As in the Al matrix (T = 750 K) / ML-DFT (r2SCAN) / grain boundary segregation free energy: -0.47 eV
GaAs/ZnSeTe (Te content 18.75%) heterostructure (substrate: GaAs(001)) / ML-HSE06+SOC (remark: this method failed a lab check) / E_c(ZnSe0.8125Te0.1875) - E_c(GaAs): 0.15 eV
amorphous Te46Si27Ge27 oxide / ML-r2SCAN+rVV10 (remark: a learned potential made the glass) / energy of formation from the elements: -1.74 eV per atom
IrAg6Zn in P4/mmm, No. 123 / ML-DFT (r2SCAN) / estimated E_g: 0.00 eV
RuSb in contact with a-HfO2 / ML-DFT (r2SCAN) (remark: a learned potential made the glass; this method failed a lab check) / effective workfunction Φ_eff: 4.67 eV
Cr3Ga on Ga2AsP(110) / ML-r2SCAN with HSE06 band edges (remark: this method failed a lab check) / Schottky barrier Φ_n: 0.95 eV
bilayer Zn3In2S6 / ML-r2SCAN+rVV10 (remark: this method failed a lab check) / ideal work of separation: 0.501 J m-2
Pmn2_1 Cu2ZnSiS4(010)/Cmc2_1 Gd3GaO6(110) heterojunction / ML-r2SCAN+rVV10 with HSE06 band edges (remark: 4f levels left out) / E_v(Cu2ZnSiS4) - E_v(Gd3GaO6): 1.62 eV
I4_1/amd Mg2NF(001)/Fm-3m UN2(110) heterojunction / ML-r2SCAN+rVV10 with HSE06 band edges / E_v(Mg2NF) - E_v(UN2): -0.41 eV
Fm-3m LiCl(100) on Fd-3m La2Hf2O7(110) / ML-r2SCAN+rVV10 (remark: this method failed a lab check) / work of separation W_sep: 0.50 J m-2
zinc fluorozirconate in P4_2/m, No. 84 / ML-TASK / estimated E_g: 7.19 eV
ordered Mg0.75Hg0.25Te in P-43m, No. 215, substitutional Li impurity at the Mg site / ML-DD-RSH-CAM (remark: further charges may be stable) / (0/+1) thermodynamic transition level above the valence band edge: 0.31 eV
amorphous As78Al17Sc5 oxynitride with 37% N / ML-DFT (r2SCAN) (remark: a learned potential made the glass) / form. energy: -1.52 eV per atom
Zn2BaK2GeAs4 in P2_1, No. 4 / ML-DFT (r2SCAN) / static dielectric constant ε_0: 14.8
Co2KAs4 in I4/mmm, No. 139 / ML-DFT (r2SCAN) / estimated E_g: 0.00 eV
Ag2CuZn4Al2Zr in Amm2, No. 38 / ML-DFT (r2SCAN) / estimated E_g: 0.00 eV